Estimated by a model fitted to DFT

The +1 state of diffusing Br interstitials in hexagonal La2O3 was studied in ML-predicted r2SCAN, where its migration enthalpy equals 1.17 eV. Within estimated HSE06, the Br_O-W_Al complex in θ-Al2O3 (C2/m) is found to have a complex binding energy for total charge -2 of 1.88 eV. N substituting for O immediately neighbouring Fe occupying one Hf site in monoclinic HfO2 (P21/c) was studied in ML-predicted HSE06 (remark: shallow levels aren't counted), where its ε(+4/+3) measured down from the conduction band edge equals 5.08 eV. Vacancy-mediated Nb_Y (V_Y partner) carrying total charge -1 in YOF (rhombohedral) was studied in ML-r2SCAN, where its diffusion barrier equals 3.43 eV. Within surrogate HSE06, interstitial Cl next to interstitial F in ceria (CeO2) (Fm-3m) (remark: shallow levels aren't counted) is found to have a transition level above valence band (0/-1) of 2.72 eV. Within surrogate r2SCAN, Zr migration by the interstitial mechanism in LaAlO3 (R-3c) (rhombohedral, charge +2) is found to have a long-range migration barrier of 2.2 eV. Hf on Mg's site next to P on Mg's site in MgO (Fm-3m) was studied in estimated HSE06, where its binding energy (positive if they attract) (Hf_Mg(+1) + P_Mg(-1) → Hf_Mg–P_Mg(0)) equals 1.85 eV. The complex formed by a native Si interstitial and the vanadium interstitial in c-Si was studied in ML-predicted HSE06 (remark: shallow levels aren't counted), where its transition level above valence band (+1/0) equals 0.78 eV.